A fitted model's guesses for known or invented materials

| Compound | Space group | System | Functional | Result |
|---|---|---|---|---|
| tetragonal Al-Ni compound AlNi8(301) slab | #139 | - | ML-DFT-r2SCAN | adsorption energy of NH3 by r2SCAN -0.9 eV |
| Fe5Rh4Pt | P4/mmm | (102) surface | ML-DFT-r2SCAN | adsorption energy of H2O by r2SCAN -0.6 eV |
| AgAl3Sb2Te2 | P-4m2 | (001) surface | ML-RPBE | adsorption energy of N by RPBE 1.8 eV |
| hexagonal Y-Al-Pt-Rh compound Y4Al2Pt9Rh4(0001) slab | #187 | - | ML-RPBE | adsorption energy of S by RPBE -1.9 eV |
| monoclinic Pd-Au-Ga compound Pd2Au3Ga2(311) slab | #12 | - | ML-RPBE | adsorption energy of CO by RPBE -0.6 eV |
| tetragonal AgAuZnSnTe4(100) slab | #82 | - | ML-RPBE | adsorption energy of C by RPBE 4.4 eV |
| orthorhombic strontium uranium aluminum silicide (Sr3U6Al2Si4) | #71 | (110) facet | an ML model of the study of adsorption in HSE06 (starting from r2SCAN's structures) | adsorption energy of N by HSE06 -2.2 eV |
| orthorhombic AsAu3(021) slab | #59 | - | ML-DFT-r2SCAN | adsorption energy of H by r2SCAN -0.1 eV |
| orthorhombic molybdenum arsenide (Mo2As) | #60 | (111) facet | ML-RPBE | adsorption energy of H by RPBE -0.7 eV |
| rhombohedral Ti-Ga-Ba compound Ti5Ga2Ba3(0001) slab | #166 | - | ML-RPBE | adsorption energy of N by RPBE -1.1 eV |
| cubic barium indium tantalum sulfide (Ba2InTaS6) | #225 | (311) facet | ML-RPBE | adsorption energy of CO by RPBE -0.3 eV |
| orthorhombic YSi2N3(010) slab | #43 | - | an ML model of the study of adsorption in HSE06 (starting from r2SCAN+rVV10's structures) | adsorption energy of CO by HSE06 -1.3 eV |
| tetragonal vanadium tantalum nitride (VTa2N) | #129 | (110) facet | an ML model of the study of adsorption in HSE06+D4 (starting from r2SCAN+rVV10's structures) | adsorption energy of H by HSE06+D4 -1.3 eV |
| tetragonal calcium neodymium aluminum oxide (CaNdAlO4) | #107 | (100) facet | ML-RPBE | adsorption energy of OH by RPBE 0.7 eV |
| monoclinic indium cerium selenide (In2CeSe3) | #11 | (001) facet | ML-RPBE | adsorption energy of H by RPBE 0.5 eV |
| Ti3Mn2Cr4CN2 | P-4m2 | (113) surface | ML-RPBE | adsorption energy of H by RPBE -0.8 eV |
| monoclinic Ag-Ir compound AgIr5(001) slab | #10 | - | an ML model of the study of adsorption in HSE06 (starting from r2SCAN+rVV10's structures) | adsorption energy of H by HSE06 -0.1 eV |
| Ti15VN8 | Imm2 | (100) surface | ML-RPBE | adsorption energy of S by RPBE -3.6 eV |
| monoclinic LaY3Se3O12(11-1) slab | #5 | - | an ML model of the study of adsorption in HSE06+D4 (starting from r2SCAN's structures) | adsorption energy of OH by HSE06+D4 1.4 eV |
| orthorhombic gadolinium gallium rhenium boride (Gd4GaReB12) | #65 | (111) facet | ML-DFT-r2SCAN | adsorption energy of F by r2SCAN -2.4 eV |
| hexagonal Ba-Rh-In compound BaRh3In2(10-11) slab | #191 | - | an ML model of the study of adsorption in HSE06 (starting from r2SCAN+rVV10's structures) | adsorption energy of O by HSE06 0.1 eV |
| ZnAu2PbN4 | Pmn21 | (110) surface | an ML model of the study of adsorption in HSE06+D4 (starting from r2SCAN+rVV10's structures) | adsorption energy of O by HSE06+D4 2.4 eV |
| orthorhombic scandium iron germanide (Sc2FeGe2) | #55 | (210) facet | ML-RPBE | adsorption energy of C by RPBE 1.9 eV |
| orthorhombic Ac-Mg-Au-Rh compound Ac3Mg2Au3Rh(001) slab | #38 | - | an ML model of the study of adsorption in HSE06+D4 (starting from r2SCAN+rVV10's structures) | adsorption energy of CO by HSE06+D4 -1.5 eV |
| rhombohedral YbTi3Al2RhN(0001) slab | #166 | - | ML-RPBE | adsorption energy of N by RPBE -1.6 eV |
| tetragonal lanthanum palladium germanide (LaPd5Ge) | #123 | (001) facet | ML-RPBE | adsorption energy of O by RPBE 0.0 eV |
| Dy2Se3 | Fddd | (010) surface | an ML model of the study of adsorption in HSE06 (starting from r2SCAN+rVV10's structures) | adsorption energy of S by HSE06 0.0 eV |
| hexagonal praseodymium manganese aluminum antimonide (Pr2Mn3Al9Sb7) | #174 | (10-10) facet | ML-DFT-r2SCAN | adsorption energy of CH3 by r2SCAN 0.1 eV |
| orthorhombic Rh-Ir compound Rh2Ir(111) slab | #63 | - | an ML model of the study of adsorption in HSE06+D4 (starting from r2SCAN's structures) | adsorption energy of H by HSE06+D4 -0.8 eV |
| hexagonal InCu3Sb4Pt4(10-10) slab | #189 | - | ML-DFT-r2SCAN | adsorption energy of F by r2SCAN -0.4 eV |
| tetragonal Tb7YMg11Ga2Ni7(001) slab | #115 | - | ML-RPBE | adsorption energy of CO by RPBE -1.5 eV |
| monoclinic lithium barium magnesium telluride (Li2BaMgTe3) | #12 | (20-1) facet | an ML model of the study of adsorption in HSE06 (starting from r2SCAN+rVV10's structures) | adsorption energy of O by HSE06 1.2 eV |